ML estimates (not simulated directly).

Compound & Symmetry & Case & Theory & Remark & Defect's formation energy in mid-gap, under the growth that favours it [eV] \\
\hline
MgSrSn$_2$As$_4$ & I$\bar{4}$ & native magnesium interstitial & an ML model of the study of a defect (r2SCAN+rVV10, against HSE06's band edges) & further charges may be stable & 1.46 \\
BaV$_{10}$S$_{16}$ & P$\bar{1}$ & interstitial hydrogen & an ML model of the study of a defect (r2SCAN+rVV10, against HSE06's band edges) & further charges may be stable & 0.84 \\